Calculated results with some random noise added

[approximate DFT-r2SCAN] rutile germanium(IV) oxide, interstitial La diffusion, charge state +3 (remark: r2SCAN's barrier changed by -0.31 eV from the smaller supercell to the larger, so it may not be converged in the cell's size; In r2SCAN a form with the displaced host atom further from the guest, or the host further rearranged, lies up to 0.1 eV below the lowest compact form): migration barrier (in all three dimensions) = 2.43 eV
[approximate DFT-r2SCAN] bcc elemental tantalum, diffusion of the Si_{Ta}-V_{Ta} complex: migration barrier (in all three dimensions) = 0.96 eV
[approximate DFT-r2SCAN] zinc-blende boron monoarsenide, diffusion of the Hf_{B}-V_{B} complex, charge state -2 (remark: In r2SCAN the search met a form with two or more host atoms on other elements' sites, 1.5 eV under the path's top; In r2SCAN, at the lowest form, the triplet lies only +0.37 eV from the closed shell before it relaxes, and it has a path only in the smaller cell): migration barrier (in all three dimensions) = 3.34 eV
[approximate DFT-HSE06] ordered zinc-blende Si0.5Ge0.5, interstitial P diffusion, charge state -1: migration barrier (in all three dimensions) = 1.31 eV
[approximate DFT-HSE06] β-trisilicon tetranitride, interstitial Zn diffusion, charge state +2 (remark: The lowest form's or the saddle's largest moves, in the smaller cell and then in HSE06, add up to over 0.8 Å, so HSE06's value is less sure): migration barrier (along [0 0 1]) = 0.17 eV
[approximate DFT-HSE06] zinc-blende aluminium arsenide, interstitial Zr diffusion, charge state +1, unpaired electrons: 3 (remark: If the spin changes on the way, to 1 unpaired electrons, the barrier in r2SCAN could be as low as 1.82 eV): migration barrier (in all three dimensions) = 2.35 eV
[approximate DFT-HSE06] zinc-blende gallium monophosphide, diffusion of the Se_{P}-V_{P} complex, charge state +2 (remark: The guest and the vacancy have formal charges of one sign, so they may repel, and be kept together only by the definition; The lowest form's or the saddle's largest moves, in the smaller cell and then in HSE06, add up to over 0.8 Å, so HSE06's value is less sure): migration barrier (in all three dimensions) = 2.84 eV
[approximate DFT-r2SCAN] zinc-blende gallium monoarsenide, interstitial Sn diffusion, charge state +2: migration barrier (in all three dimensions) = 1 eV
[approximate DFT-r2SCAN] 4H-carborundum, interstitial Pd diffusion, charge state 0: migration barrier (within the (0 0 1) plane) = 1.31 eV
[approximate DFT-HSE06] polar orthorhombic hafnium(IV) oxide, interstitial Ru diffusion, charge state +2: migration barrier (along [0 0 1]) = 3.34 eV
[approximate DFT-HSE06] zinc-blende ZnTe, interstitial In diffusion, charge state +3 (remark: In r2SCAN a form with the displaced host atom further from the guest, or the host further rearranged, lies up to 0.9 eV below the lowest compact form): migration barrier (in all three dimensions) = 0.88 eV
[approximate DFT-r2SCAN] In2O3 (Ia-3), B migration by the vacancy mechanism, bixbyite, on In's site, paired with a vacancy of In, charge -3: migration barrier (in all three dimensions) = 2.1 eV
[approximate DFT-HSE06] InGaAs2 (P-4m2), Cl migration by the interstitial mechanism, ordered zinc-blende, charge +1: migration barrier (within the (0 0 1) plane) = 1.5 eV
[approximate DFT-HSE06] ZnSe (F-43m), Be migration by the interstitial mechanism, zinc-blende, charge +2: migration barrier (in all three dimensions) = 1.04 eV
[approximate DFT-HSE06] Sc2O3 (Ia-3), In migration by the interstitial mechanism, bixbyite, charge +3: migration barrier (in all three dimensions) = 1.44 eV
[approximate DFT-r2SCAN] orthorhombic yttrium(III) fluoride, interstitial He diffusion, charge state 0: migration barrier (along [0 1 0]) = 0.13 eV